ML-r²SCAN predicts that LuGe₈Ga₄ (I4/mmm, tetragonal) has a visible light transmittance of a 10 nm film of 12.3 %.

ML-r²SCAN predicts that Pt₃Ni₃GaNb (P6₃/m, hexagonal) has a visible light transmittance of a 10 nm film of 13.9 %.

ML-r²SCAN gives ScRh3Ir2 (Pmc21) a visible light transmittance of a 10 nm film of 13.1 %.

ML-r²SCAN gives Ag₂Y₃ (Cmmm, orthorhombic) a visible light transmittance of a 10 nm film of 39.9 %.

ML-r²SCAN gives InPdZr₄ (P4/mmm, tetragonal) a visible light transmittance of a 10 nm film of 19.1 %.

ML-r²SCAN gives InNi₆AgSr₂ (C2/m, monoclinic) a visible light transmittance of a 10 nm film of 28.5 %.

ML-r²SCAN gives Al₄Sc₃Ca (R3̄m, rhombohedral) a visible light transmittance of a 10 nm film of 19.1 %.

ML-r²SCAN gives AgPdBaGe₂ (I4̄m2, tetragonal) a visible light transmittance of a 10 nm film of 41.3 %.

ML-r²SCAN gives Sc₃Y₂Se₄S (R3̄, rhombohedral) a visible light transmittance of a 10 nm film of 72.9 %.

ML-r2SCAN+rVV10 predicts that RuRhSe2 (Amm2) has a visible light transmittance of a 10 nm film of 23.7 %.

ML-r²SCAN gives Au₂CoLa (Amm2, orthorhombic) a visible light transmittance of a 10 nm film of 24.3 %.

ML-r²SCAN gives Ta₂CS (P3̄m1, trigonal) a visible light transmittance of a 10 nm film of 34.1 %.

ML-r²SCAN predicts that Ga₂Ca₃ (C2/c, monoclinic) has a visible light transmittance of a 10 nm film of 36.4 %.

ML-r²SCAN predicts that AuAg₆Ge (Amm2, orthorhombic) has a visible light transmittance of a 10 nm film of 28.5 %.

ML-r²SCAN predicts that Ti2Rh5P (Pbam) has a visible light transmittance of a 10 nm film of 12.8 %.

ML-r²SCAN predicts that Zr4In3 (P6/mmm) has a visible light transmittance of a 10 nm film of 22.4 %.

ML-r²SCAN gives Sn₃Mn₅Zr₂ (P4/nmm, tetragonal) a visible light transmittance of a 10 nm film of 27.1 %.

ML-r²SCAN gives Pt₇P₂Sn (I4/mmm, tetragonal) a visible light transmittance of a 10 nm film of 20.8 %.

ML-r²SCAN predicts that Fe₆SiB₃Mo₂ (P6₃mc, hexagonal) has a visible light transmittance of a 10 nm film of 19.0 %.

ML-r²SCAN gives Sn₄Rh₃NiSr₂ (P4̄m2, tetragonal) a visible light transmittance of a 10 nm film of 39.5 %.

ML-r²SCAN gives Al7CuSb18Pd18 (Cmmm) a visible light transmittance of a 10 nm film of 21.8 %.

ML-r²SCAN predicts that Ir₂Ca₂La (I4/mmm, tetragonal) has a visible light transmittance of a 10 nm film of 24.3 %.

ML-r²SCAN gives TiMn (Pm-3m) a visible light transmittance of a 10 nm film of 28.3 %.

ML-r²SCAN gives CuYSrGe₃ (Fmmm, orthorhombic) a visible light transmittance of a 10 nm film of 24.6 %.